Properties predicted by machine learning:

## RbBa5OF12 [P-1]
ML-HSE results
estimated bandgap: 2.88 eV

## Y2PtNb2 intermetallic [C2/m]
ML-HSE results
estimated bandgap: 0.00 eV

## SrLuCuTe3 [Cmcm]
ML-HSE results
estimated bandgap: 1.19 eV

## Sc4SnGe11Te24 [P2]
ML-HSE results
estimated bandgap: 0.57 eV

## TlTe2 (thallium telluride) [C2/c]
ML-HSE results
estimated bandgap: 0.36 eV

## C12H6N2O4Sr [Pmn21]
ML-HSE results
estimated bandgap: 3.56 eV

## Ga3Ir2Pt2Se3Br17 [Pmn21]
ML-HSE results
estimated bandgap: 2.07 eV

## LuSbO2Se [I4mm]
ML-HSE results
estimated bandgap: 1.45 eV

## SrCdSiSe4 [Ama2]
ML-HSE06+D3 results
estimated bandgap: 3.03 eV

## K2CaCd2S4 (potassium calcium cadmium sulfide) [C2/m]
ML-HSE results
estimated bandgap: 2.89 eV

## calcium sulfate (CaSO4) [I41/amd]
ML-HSE results
estimated bandgap: 8.12 eV

## Zn2Cu4Bi3Sb3O18 [R3]
ML-HSE results
estimated bandgap: 3.31 eV

## Sr3In2O6 (strontium indium oxide) [P212121]
ML-HSE results
estimated bandgap: 3.33 eV

## Sr3Ru2S9 (strontium ruthenium sulfide) [R-3]
ML-HSE results
estimated bandgap: 0.38 eV

## EuLu2Al2Sb2P4O18 [I-4]
ML-HSE results
estimated bandgap: 1.49 eV

## potassium hexafluoronickelate(IV) (K2NiF6) [R-3m]
ML-GW (G0W0 from r2SCAN) results
estimated bandgap: 5.94 eV

## S15H10AlBrF2N2 [P-1]
ML-HSE results
estimated bandgap: 3.32 eV

## NaSrP2O7 [P21/c]
ML-HSE results
estimated bandgap: 4.06 eV

## Ba4MgV3Ag4F28 [P-1]
ML-HSE results
estimated bandgap: 0.87 eV

## C14H11N2O11Tb [P-1]
ML-HSE results
remark: 4f levels left out
estimated bandgap: 3.85 eV

## MgCdAs4 [Cm]
ML-HSE results
estimated bandgap: 0.95 eV

## Fe4Ni3Cu intermetallic [Pmma]
ML-HSE results
estimated bandgap: 0.00 eV

## FrLi2CuF4 (francium lithium copper fluoride) [C2/c]
ML-HSE06+D3 results
estimated bandgap: 4.06 eV

## La2YTiSnBiO10 [C2]
ML-HSE results
estimated bandgap: 4.21 eV